Compound  Space group  Theory  Theoretical maximum power conversion efficiency of a 0.5 μm thick solar cell from direct absorption [%]
Cs2TiBr4F2  C2/m  ML-r2SCAN shifted to the HSE06 gap  3.8
Na2Sc2SnS6  C2/m  ML-r2SCAN+rVV10 shifted to the HSE06 gap  6.6